Estimated by a model fitted to DFT

Crystal	Theory	Remark	W_sep [J m⁻²]
Ti2AlC (0001) (P63/mmc)/Zr5Ge3 (10-10) (P63/mcm) stack	ML-predicted r2SCAN+rVV10	-	3.96
TiB2 (0001) (P6/mmm)/Ti3AlC2 (0001) (P63/mmc) stack	ML-predicted r2SCAN+rVV10	-	8.24
Ta (100) (Im-3m)/Cu (110) (Fm-3m) stack	ML-predicted r2SCAN+rVV10	-	4
P63/mmc NiSb(10-10) on Im-3m W(100)	ML-predicted r2SCAN+rVV10	-	3.21
Lu (10-10) (P63/mmc)/Ag (110) (Fm-3m) stack	ML-predicted r2SCAN+rVV10	-	2.59
Fm-3m PbS(111) on P63mc CdS(11-20)	ML-predicted r2SCAN+rVV10	-	0.42
Ti5Si3 (10-11) (P63/mcm)/TlInTe2 (100) (I4/mcm) stack	ML-predicted r2SCAN+rVV10	this method failed a lab check: work of separation	1.65
Ni2Si (101) (Pnma)/Ni (111) (Fm-3m) stack	ML-predicted r2SCAN+rVV10	-	4.36
W (110) (Im-3m)/Ti5Si3 (10-10) (P63/mcm) stack	ML-predicted r2SCAN+rVV10	-	4.97
Cr2AlC (0001) (P63/mmc)/V2C (110) (Pbcn) stack	ML-predicted r2SCAN+rVV10	-	5.11
SmRh (110) (Pm-3m)/MoB2 (10-14) (R-3m) stack	ML-predicted r2SCAN+rVV10	-	3.08
PtSe2 (0001) (P-3m1)/ZrSe3 (001) (P21/m) stack	ML-predicted r2SCAN+rVV10	this method failed a lab check: work of separation	0.31
ThTe (111) (Pm-3m)/V2AlC (0001) (P63/mmc) stack	ML-predicted r2SCAN+rVV10	-	2.7
Nb5B6 (010) (Cmmm)/ZrO2 (001) (P42/nmc) stack	ML-predicted r2SCAN+rVV10	this method failed a lab check: work of separation	2.59
AlO2H (100) (Pnma)/BaZnOS (010) (Cmcm) stack	ML-predicted r2SCAN+rVV10	-	0.36
Bi2Te3 (0001) (R-3m)/MgAl2C2 (10-11) (P-3m1) stack	ML-predicted r2SCAN+rVV10	-	0.54
Pm-3m LaMg(100) on P4/nmm LaOF(100)	ML-predicted r2SCAN+rVV10	this method failed a lab check: work of separation	1.33
film of AgMg (110) on B-terminated rhenium diboride-structured ReB2 (0001)	ML-predicted r2SCAN+rVV10	this method has passed no lab check, and failed one on pairs that react	1.8
Cu3Sn (001) (Pmmn)/LaCu2 (0001) (P6/mmm) stack	ML-predicted r2SCAN+rVV10	-	2.26
P6/mmm BaAg5(0001) on Fm-3m SrCl2(111)	ML-predicted r2SCAN+rVV10	this method failed a lab check: work of separation	0.34
I4/mcm Hf2Ge(101) on R32 Ni3S2(10-11)	ML-predicted r2SCAN+rVV10	-	2.78
MgCu2 (111) (Fd-3m)/Ir (100) (Fm-3m) stack	ML-predicted r2SCAN+rVV10	-	4.76
TmAu (110) (Pm-3m)/PtCoO2 (01-12) (R-3m) stack	ML-predicted r2SCAN+rVV10	-	3.29
Fe3Al (100) (Fm-3m)/Sr (10-11) (P63/mmc) stack	ML-predicted r2SCAN+rVV10	-	1.81
ScPt (110) (Pm-3m)/TlBr (110) (Pm-3m) stack	ML-predicted r2SCAN+rVV10	this method failed a lab check: work of separation	0.89
Fd-3m LiZn(100) on Imma BaAg2(121)	ML-predicted r2SCAN+rVV10	-	1.31
PdCoO2 (01-15) (R-3m)/Ti3SiC2 (0001) (P63/mmc) stack	ML-predicted r2SCAN+rVV10	-	5.12
P-3m1 Sc2C(10-10) on Pm-3m HfIr3(100)	ML-predicted r2SCAN+rVV10	-	4.3
MoGe2 (101) (Pnma)/NiGe (011) (Pnma) stack	ML-predicted r2SCAN+rVV10	-	2.89
film of Pt3Sn (111) on rutile-structured ZnF2 (100)	ML-predicted r2SCAN+rVV10	this method has passed no lab check, and failed one on pairs that react	0.51
Pnma LaInO3(100) on Fm-3m Li2Se(110)	ML-predicted r2SCAN+rVV10	-	1.27
Si (111) (Fd-3m)/Mg2Sn (110) (Fm-3m) stack	ML-predicted r2SCAN+rVV10	-	1.84